Machine-learning estimates for known or invented materials:

Calculations on Y2Al10CoCu5 intermetallic [F-43m] with ML-r²SCAN yield an interband part of Im ε(ω) at a photon energy of 1.5 eV of 26.0.
With ML-r²SCAN, we obtain for Cu2ZrRh intermetallic [Fm-3m] an interband part of Im ε(ω) at a photon energy of 1.5 eV of 13.4.